These calculated values have been blurred a little, so none is exact.

Note that the approximate r²SCAN energy of segregation to the interface from within InP for Sn in place of Al or In at the interface of In0.5Al0.5As on InP(001) (1.43×10¹⁴ per cm²) is -0.1 eV.
Property: mean segregation energy ΔE_seg per point defect; system: a Σ11(113) grain boundary in Mo with C in hole 1 and S in hole 3 and its roomy atom taken out; approximate r²SCAN value: -1.3 eV.
Estimated segregation energy relative to bulk germanium for substitutional Ga on Ge or Si sites at the Si0.5Ge0.5/Ge(001) interface (incorporated dose: 1.55x10^14 at/cm2) (remark: the alloy is an ordered stand-in) (approximate HSE06): about 0.07 eV.
For the C-doped Ru (11-22) GB (interstitial site 3), approximate r2SCAN (VASP, on a learned potential's structure, cutoff ev: 450, mesh ang: 32, semicore: True) gives the mean segregation energy ΔE_seg per point defect as 0.09 eV.
Turning to Si on Ga's site next to interstitial O in β-Ga2O3 (C2/m), the approximate r²SCAN E_bind (positive if bound) for Si(Ga)• + O(i)′′ → (Si(Ga)–O(i))′ amounts to 1.14 eV.
The approximate r²SCAN result for the diffusivity activation energy E_A of vacancy-assisted diffusion of substitutional magnesium on ruthenium sites in hcp Ru is 4.3 eV.
For vacancy-assisted diffusion of substitutional tungsten on platinum sites in fcc Pt, the binding energy between a solute atom and a vacancy (positive if favourable) expected from approximate r²SCAN is about 0.09 eV.
The short answer is that the approximate r2SCAN (VASP, relaxed, k points: 4) electron barrier height shift for S for Si in plane 3 (site 2, with 4 Si as neighbours) at a contact of amorphous Ti0.50Si0.50 on Si, sample 21 is about -0.52 eV.
The approximate r2SCAN with hybrid band edges prediction for the electron injection barrier of the a-B0.6Ta0.4O1.9/GaN heterojunction (remark: a learned potential made the glass; this method failed a lab check: barrier for electrons) is 1.84 eV.
Within approximate r²SCAN, the energy of segregation to the interface from within In0.25Ga0.75As for S in place of As at the interface of In0.25Ga0.75As on GaAs(001) (1.56×10¹⁴ per cm²) comes to -0.01 eV.
What does approximate HSE06 give for the segregation energy relative to bulk silicon of S in place of Ge or Si at the interface of Si0.5Ge0.5 on Si(110) (1.19×10¹⁴ per cm²) (remark: the alloy is an ordered stand-in)? -0.08 eV.
According to approximate r²SCAN, the change in the band discontinuities ΔE_v and ΔE_c (InAs minus GaSb) for an interstitial chlorine atom at the interface of InAs grown on (001)-oriented GaSb (incorporated dose: 1.33x10^14 at/cm2) equals about 0.18 eV.
Q: What is the approximate r²SCAN segregation energy relative to bulk germanium for substitutional Se on Ge or Si sites at the Si0.5Ge0.5/Ge(001) interface (incorporated dose: 0.78x10^14 at/cm2) (remark: the alloy is an ordered stand-in)? A: about -0.16 eV.
Evaluating the E_bind (positive if bound) for neutral pair from neutral constituents for the (Sn(Si)–F(i)) defect complex in alpha-quartz SiO2 (remark: Sn_Si–F_i can rearrange into a lower defect; F_i can rearrange into a lower defect) with approximate HSE06 gives about 0.25 eV.
Our approximate r2SCAN+rVV10 estimate of the ideal work of separation (unrelaxed) for monolayer PdS2 on TaN(110) (remark: the sheet didn't stay whole) is about 3.25 J m-2.
